ML-r2SCAN predicts that Na3Pr(BO3)2 (space group P21/c) has a valence-band hole effective mass of 4.0 mₑ.
ML-r2SCAN gives the Cu_Ir + Ir_Cu antisite pair in Ir2CuAl4 (space group R-3m, rhombohedral) (charge: 0) a close anti-site pair energy of 0.35 eV.
ML-r2SCAN, from the Fermi surface gives Co5Sn2 (space group Cmcm, orthorhombic) an average plasma frequency of 4.57 eV.
ML-r2SCAN with HSE06 band edges predicts that the point defect Sn(Ga) in IGZO (space group Cmcm, orthorhombic) (Δμ at the growth limit of lowest defect ΔH_f) (remark: further charges may be stable) has a defect formation energy with E_F halfway between the VBM and CBM of -0.57 eV.